## MgTiO3(0001) (ilmenite structure)/Al(111) interface
ML-r2SCAN+rVV10 with HSE06 band edges results
electron barrier: 0.86 eV

## Ag2AlCu2 [Cmc2_1]
ML-r2SCAN meta-GGA results
plasma frequency: 6.44 eV

## RuO2(101) on CuInSe2(110)
ML-r2SCAN+rVV10 results
remark: this method failed a lab check
work of separation: 0.84 J/m²

## ML PtSe2/Ag(111) interface
ML-r2SCAN+rVV10 results
unrelaxed work of separation: 0.90 J/m²

## amorphous Al50Si29Y21 oxide
ML-HSE06 hybrid DFT results
remark: a learned potential made the glass
estimated gap with tail states: 5.55 eV

## AlAs0.875P0.125/In0.25Al0.25Ga0.5As0.25Sb0.75 on In0.875Al0.125As(001)
ML-HSE06+SOC results
remark: this method failed a lab check
electron barrier from the first layer into the second: 0.22 eV

## C5H3ClN2O2 [P21/c]
ML-r2SCAN meta-GGA results
mean lattice thermal conductivity with one isotope of each element at 300 K by the Boltzmann equation in r2SCAN: 1.66 W/(m K)

## ordered ZnSe0.8Te0.2 [R3m]
ML-r2SCAN meta-GGA results
electronic permittivity: 6.73